Machine-learning estimates for materials that may not exist (not simulated directly)

With ML-HSE06, we obtain for TaSbO4F2 [Pnma] a predicted band gap of 4.71 eV.
With ML-r2SCAN, we obtain for largely disordered La3Mo on amorphous ZrO2 (remark: a learned potential made the glass; this method failed a lab check) an effective work function of 3.51 eV.